# Output of a DFT surrogate for real and hypothetical materials

With ML-DFT-r2SCAN, we obtain for a dilute Ru impurity in Zr in No. 194 a heat of solution from its element of 0.43 eV.
Calculations on the junction between In<sub>x</sub>Al<sub>1−x</sub>P (x = 0.1875) and In<sub>0.25</sub>Al<sub>0.25</sub>Ga<sub>0.5</sub>As, coherently strained to (001)-oriented AlP with ML-HSE06 + SOC (remark: this method failed a lab check) yield an electron barrier from the first layer into the second of 0.27 eV.
Calculations on Ta2FeRu in Fm-3m with ML-DFT-r2SCAN yield a plasma frequency of 4.22 eV.
Calculations on a Rb<sub>Sr</sub> center in O<sub>3</sub>Sr in No. 41 with an ML model of the study of a defect (r2SCAN, against HSE06's band edges, with one trapped carrier's self-interaction removed) (remark: further charges may be stable) yield a defect's formation energy in mid-gap, under the growth that favours it of -0.40 eV.
Calculations on Ba<sub>3</sub>NSb in No. 194 with ML-DFT-HSE06 yield an electronic permittivity of 8.4.
With ML-r2SCAN+rVV10, we obtain for KS<sub>3</sub>Tl in No. 36 a bulk modulus of 23.4 GPa.
With ML-r2SCAN+rVV10 with HSE06 band edges, we obtain for InP(111)A covered by ZrS<sub>2</sub>(0001), fit 3 a valence offset (film less substrate) of -1.00 eV.
Calculations on R-3m PtCoO2(0001) on F-43m CuBr(110) with ML-r2SCAN+rVV10 with HSE06 band edges (remark: this method failed a lab check) yield an electron barrier of 0.96 eV.
Calculations on a ZrRu(110)/trigonal Si<sub>3</sub>N<sub>4</sub>(10-10) stack with ML-r2SCAN+rVV10 (remark: this method failed a lab check) yield a work of separation of 3.44 J/m².
With ML-r2SCAN+U, we obtain for Rb2Ni3F8 in C2/m a shear modulus of 16.1 GPa.
With ML-r2SCAN+rVV10, we obtain for amorphous 42HfO<sub>2</sub>–34.6ZrO<sub>2</sub>–16B<sub>2</sub>O<sub>3</sub>–7.4Al<sub>2</sub>O<sub>3</sub> (mol%) (remark: a learned potential made the glass) a Young's modulus of 123 GPa.
Calculations on Ga<sub>2</sub>NiPt in No. 12 with ML-DFT-r2SCAN (remark: without LO-TO splitting) yield a highest zone-center phonon frequency of 265 cm-1.
With ML-r2SCAN+rVV10, we obtain for CaInNaPbSe<sub>4</sub> in No. 74 a bulk modulus of 51.8 GPa.
Calculations on C<sub>4</sub>H<sub>2</sub>CuN<sub>2</sub>O<sub>2</sub> in No. 15 with ML-DD-r2SCANH with spin-orbit coupling yield a predicted band gap of 4.19 eV.
With ML-DFT-r2SCAN, we obtain for a-As<sub>21</sub>Ge<sub>22</sub>Se<sub>57</sub> (remark: a learned potential made the glass) a static dielectric constant of 10.0.
Calculations on amorphous Si88Al12 oxide with ML-DFT-r2SCAN (remark: a learned potential made the glass) yield a formation energy of -2.93 eV/atom.
Calculations on a-Si<sub>0.63</sub>Sc<sub>0.24</sub>Ta<sub>0.13</sub>O<sub>1.694</sub>N<sub>0.168</sub> with an ML model of a learned potential yield a density of 3.35 g/cm³.
With ML-DFT-r2SCAN, we obtain for a (100)-oriented surface of Fe<sub>14</sub>GaMn in No. 221 a work function of 3.94 eV.
With ML-r2SCAN+rVV10, we obtain for a (110)-oriented surface of P<sub>4</sub>Pa<sub>2</sub>S<sub>13</sub> in No. 15 a surface energy of 0.25 J/m2.
Calculations on BiLa<sub>12</sub>Ni<sub>5</sub> in No. 71 with ML-DFT-r2SCAN (remark: without LO-TO splitting) yield a highest zone-center phonon frequency of 147 cm-1.
With ML-r2SCAN+rVV10 with HSE06 band edges, we obtain for Fm-3m ZrN(100) on Pnma Sn2S3(101) (remark: this method failed a lab check) an electron barrier of 0.33 eV.
Calculations on a (103)-oriented surface of AlPd<sub>2</sub>S<sub>6</sub> in No. 10 with ML-DFT-r2SCAN yield a work function of 5.69 eV.
With an ML model of a learned potential, we obtain for amorphous As54Al46 oxide a density of 3.28 g/cm³.
With ML-r2SCAN+U and HSE06, we obtain for FeInF6 in R-3 an electronic permittivity of 2.32.